Compound	Space group	Theory	SOC-corrected r2SCAN band gap [eV]
Sr3Be2O5	P21/c	ML-r2SCAN + spin-orbit coupling	4.40
C10H10N6O	C2/c	ML-r2SCAN + spin-orbit coupling	3.16
NiGa2I8	C2/m	ML-r2SCAN + spin-orbit coupling	1.26
NaBaIrH6	F-43m	ML-r2SCAN + spin-orbit coupling	3.33
NaLiMgAgF8	Pmm2	ML-r2SCAN + spin-orbit coupling	0.93
C8H2O4F4	P21/c	ML-r2SCAN + spin-orbit coupling	3.31
KNa2LaBr6	R3	ML-r2SCAN + spin-orbit coupling	4.36
CdK2Cl4	C2/m	ML-r2SCAN + spin-orbit coupling	4.42